ML-r2SCAN+rVV10 predicts that SrMg5TeSe5 [Pnma] (at 300 K) has a lattice thermal conductivity κ$_{l}$ in the absence of isotopic disorder of 1.29 W m⁻¹ K⁻¹.

ML-r2SCAN+rVV10 gives NaSe [R3c] (temperature: 300 K) a lattice thermal conductivity κ$_{l}$ in the absence of isotopic disorder of 1.06 W m⁻¹ K⁻¹.

ML-r2SCAN+rVV10 gives La4ZnCdNi2S10 [P-1] (temperature: 300) an average lattice thermal conductivity κ$_{L}$ at 300 K without isotope scattering (Boltzmann transport equation, r2SCAN) of 1.12 W m⁻¹ K⁻¹.

ML-r2SCAN+U predicts that ThTiNi4O8 [R-3] (at 300 K) has a lattice thermal conductivity κ$_{l}$ in the absence of isotopic disorder of 4.8 W m⁻¹ K⁻¹.

ML-r2SCAN+rVV10 gives H$_{20}$Pb$_{21}$C$_{7}$N$_{8}$O$_{6}$ [P$\bar{1}$] an average lattice thermal conductivity κ$_{L}$ at 300 K without isotope scattering (Boltzmann transport equation, r2SCAN) of 1.20 W m⁻¹ K⁻¹.

ML-r²SCAN predicts that Sm$_{2}$Hf$_{2}$O$_{7}$ [C2/m] (temperature: 300 K) has a lattice thermal conductivity κ$_{l}$ in the absence of isotopic disorder of 4.8 W m⁻¹ K⁻¹.

ML-r2SCAN+rVV10 gives CaPdF$_{6}$ [R$\bar{3}$] an average lattice thermal conductivity κ$_{L}$ at 300 K without isotope scattering (Boltzmann transport equation, r2SCAN) of 2.01 W m⁻¹ K⁻¹.

ML-r²SCAN predicts that Rb$_{2}$Si$_{2}$O$_{3}$Se$_{2}$ [P$\bar{4}$3m] (temperature: 300) has an average lattice thermal conductivity κ$_{L}$ at 300 K without isotope scattering (Boltzmann transport equation, r2SCAN) of 0.56 W m⁻¹ K⁻¹.

ML-r²SCAN predicts that Na$_{5}$RhO$_{4}$ [C2/m] (temperature: 300 K) has a lattice thermal conductivity κ$_{l}$ in the absence of isotopic disorder of 3.9 W m⁻¹ K⁻¹.

ML-r2SCAN+rVV10 predicts that C4H8N2O3 [P21] (at 300 K) has a lattice thermal conductivity κ$_{l}$ in the absence of isotopic disorder of 1.96 W m⁻¹ K⁻¹.

ML-r2SCAN+U gives CoPaTi$_{2}$O$_{8}$ [C2/m] (temperature: 300 K) a lattice thermal conductivity κ$_{l}$ in the absence of isotopic disorder of 5.6 W m⁻¹ K⁻¹.

ML-r²SCAN predicts that Cs2Rb2RuO5 [C2] (at 300 K) has a lattice thermal conductivity κ$_{l}$ in the absence of isotopic disorder of 0.64 W m⁻¹ K⁻¹.

ML-r²SCAN gives Bi$_{8}$VSb$_{7}$O$_{32}$ [P$\bar{1}$] an average lattice thermal conductivity κ$_{L}$ at 300 K without isotope scattering (Boltzmann transport equation, r2SCAN) of 1.91 W m⁻¹ K⁻¹.

ML-r2SCAN+rVV10 predicts that Rb$_{3}$Cu$_{3}$P$_{2}$ [P321] has an average lattice thermal conductivity κ$_{L}$ at 300 K without isotope scattering (Boltzmann transport equation, r2SCAN) of 0.82 W m⁻¹ K⁻¹.

ML-r²SCAN gives CsCu$_{3}$Se$_{2}$ [P$\bar{3}$m1] (temperature: 300) an average lattice thermal conductivity κ$_{L}$ at 300 K without isotope scattering (Boltzmann transport equation, r2SCAN) of 0.90 W m⁻¹ K⁻¹.

ML-r2SCAN+rVV10 predicts that NaAlH$_{4}$P$_{4}$O$_{14}$ [P$\bar{1}$] (temperature: 300 K) has a lattice thermal conductivity κ$_{l}$ in the absence of isotopic disorder of 2.70 W m⁻¹ K⁻¹.

ML-r²SCAN predicts that KNaGeO$_{3}$ [Pna2$_{1}$] (temperature: 300) has an average lattice thermal conductivity κ$_{L}$ at 300 K without isotope scattering (Boltzmann transport equation, r2SCAN) of 1.51 W m⁻¹ K⁻¹.

ML-r2SCAN+rVV10 gives MgCdS$_{2}$ [Pna2$_{1}$] (temperature: 300) an average lattice thermal conductivity κ$_{L}$ at 300 K without isotope scattering (Boltzmann transport equation, r2SCAN) of 6.4 W m⁻¹ K⁻¹.

ML-r²SCAN predicts that SrZnI4 [P-43n] (temperature: 300) has an average lattice thermal conductivity κ$_{L}$ at 300 K without isotope scattering (Boltzmann transport equation, r2SCAN) of 0.279 W m⁻¹ K⁻¹.

ML-r²SCAN predicts that Na$_{3}$Sb$_{2}$Te$_{2}$O$_{12}$F [Cm] (temperature: 300 K) has a lattice thermal conductivity κ$_{l}$ in the absence of isotopic disorder of 3.6 W m⁻¹ K⁻¹.

ML-r²SCAN predicts that Pb$_{3}$O$_{2}$Br$_{2}$ [C2/m] (temperature: 300 K) has a lattice thermal conductivity κ$_{l}$ in the absence of isotopic disorder of 1.11 W m⁻¹ K⁻¹.

ML-r2SCAN+U predicts that MgLaMo$_{2}$O$_{8}$ [I$\bar{4}$] (temperature: 300 K) has a lattice thermal conductivity κ$_{l}$ in the absence of isotopic disorder of 2.25 W m⁻¹ K⁻¹.

ML-r²SCAN predicts that K$_{6}$Al$_{2}$Ga$_{4}$As$_{6}$O$_{21}$ [P$\bar{1}$] (temperature: 300 K) has a lattice thermal conductivity κ$_{l}$ in the absence of isotopic disorder of 1.31 W m⁻¹ K⁻¹.

ML-r2SCAN+U gives FeSiSe$_{3}$ [C2/c] (temperature: 300 K) a lattice thermal conductivity κ$_{l}$ in the absence of isotopic disorder of 2.34 W m⁻¹ K⁻¹.

ML-r²SCAN gives NaCaSnON [P6$_{3}$mc] (temperature: 300 K) a lattice thermal conductivity κ$_{l}$ in the absence of isotopic disorder of 8.3 W m⁻¹ K⁻¹.

ML-r2SCAN+rVV10 predicts that AgCuCrAlTe4 [I-4] has an average lattice thermal conductivity κ$_{L}$ at 300 K without isotope scattering (Boltzmann transport equation, r2SCAN) of 2.43 W m⁻¹ K⁻¹.

ML-r²SCAN gives C$_{14}$H$_{11}$N$_{3}$O$_{2}$ [P$\bar{1}$] (temperature: 300 K) a lattice thermal conductivity κ$_{l}$ in the absence of isotopic disorder of 1.77 W m⁻¹ K⁻¹.

ML-r2SCAN+rVV10 predicts that ScHCl$_{2}$ [Cm] (temperature: 300) has an average lattice thermal conductivity κ$_{L}$ at 300 K without isotope scattering (Boltzmann transport equation, r2SCAN) of 9.3 W m⁻¹ K⁻¹.

ML-r²SCAN gives Sr3Y4B2Se4S8 [P21/m] (at 300 K) a lattice thermal conductivity κ$_{l}$ in the absence of isotopic disorder of 1.03 W m⁻¹ K⁻¹.

ML-r2SCAN+U predicts that BiMoO$_{4}$ [Cmmm] (temperature: 300 K) has a lattice thermal conductivity κ$_{l}$ in the absence of isotopic disorder of 6.7 W m⁻¹ K⁻¹.

ML-r2SCAN+rVV10 gives CdBe$_{2}$S$_{3}$ [Fdd2] an average lattice thermal conductivity κ$_{L}$ at 300 K without isotope scattering (Boltzmann transport equation, r2SCAN) of 9.0 W m⁻¹ K⁻¹.

ML-r2SCAN+rVV10 gives Cs$_{3}$SiS$_{3}$ [Cmcm] an average lattice thermal conductivity κ$_{L}$ at 300 K without isotope scattering (Boltzmann transport equation, r2SCAN) of 0.52 W m⁻¹ K⁻¹.